Rough figures, taken from calculations and perturbed at random.

Our approximate r²SCAN estimate of the lowest energy found relative to the nearest pair (charge +2, 4.4 Å apart) for the (Ti_Si–S_C) defect complex in 4H-SiC is 0.9 eV.
At the approximate r²SCAN level, the lowest energy found relative to the nearest pair (charge -2, 5.68 Å apart) for the (B_Ge–B_Ge) defect complex in Ge is -0.58 eV.
Modelling the (Ge_Al–Ca_Al) defect complex in alpha-Al2O3 with approximate r²SCAN, one finds that the lowest energy found relative to the nearest pair (charge 0, 3.85 Å apart) is 0.2 eV.
The short answer is that the approximate r²SCAN lowest energy found relative to the nearest pair (charge 0, 3.47 Å apart) for Al on Si's site next to O on N's site in Si2N2O (Cmc21) is 0.81 eV.
We consider the (P_C–Mg_Si) defect complex in 4H-SiC, for which the approximate r²SCAN lowest energy found relative to the nearest pair (charge -1, 3.61 Å apart) is about 0.22 eV.
Based on approximate r²SCAN, the lowest energy found relative to the nearest pair (charge +2, 3.92 Å apart) for the (Si_Ga–F_O) defect complex in ZnGaInO4 (P2/m, No. 10, ordered alloy phase) is estimated at about -0.4 eV.
As for the (Va_Sc–N_O) defect complex in cubic Sc2O3, the lowest energy found relative to the nearest pair (charge -4, 3.87 Å apart) with approximate r²SCAN comes out at about -0.83 eV.
